Approximate values from a learned model for possibly hypothetical materials (not first-principles results):

AgZn2GaSe4 (space group I-42m), Ir on Zn's site, in the growth that favours it most by ML-r²SCAN with HSE06 band edges (remark: further charges may be stable) → formation energy with Fermi level in mid gap 1.9 eV
Ir<sub>2</sub>S<sub>3</sub> (space group Pbcn, no. 60), substitutional Nd impurity at the Ir site, growth conditions most conducive to defect formation by ML-r²SCAN with HSE06 band edges (remark: further charges may be stable) → formation energy with Fermi level in mid gap 3.1 eV
CaY<sub>2</sub>O<sub>4</sub> (space group Pnma, no. 62), substitutional F impurity at the O site, growth conditions most conducive to defect formation by ML-r²SCAN with HSE06 band edges (remark: further charges may be stable) → formation energy with Fermi level in mid gap -1.2 eV
YVO<sub>4</sub> (space group I4<sub>1</sub>/a, no. 88), substitutional N impurity at the O site, growth conditions most conducive to defect formation by ML-r²SCAN with HSE06 band edges (remark: further charges may be stable) → formation energy with Fermi level in mid gap 2.8 eV
CaAl<sub>2</sub>O<sub>4</sub> (space group P2<sub>1</sub>/c, no. 14), substitutional Pd impurity at the Al site by an ML model of the study of a defect (r²SCAN, against HSE06's band edges) (remark: further charges may be stable) → defect's formation energy in mid-gap, under the growth that favours it 2.8 eV
Ca<sub>3</sub>In<sub>2</sub>Si<sub>3</sub>O<sub>12</sub> (space group Ia-3d, no. 230), C at an interstitial site, growth conditions most conducive to defect formation by ML-r²SCAN with HSE06 band edges (remark: further charges may be stable) → formation energy with Fermi level in mid gap 4.6 eV
MgBe<sub>2</sub>S<sub>3</sub> (space group Cc, no. 9), H at an interstitial site, growth conditions most conducive to defect formation by ML-r²SCAN with HSE06 band edges (remark: further charges may be stable) → formation energy with Fermi level in mid gap 2.0 eV
Lu<sub>2</sub>B<sub>4</sub>O<sub>9</sub> (space group P-1, no. 2), native B interstitial, growth conditions most conducive to defect formation by ML-r²SCAN with HSE06 band edges (remark: further charges may be stable) → formation energy with Fermi level in mid gap 3.7 eV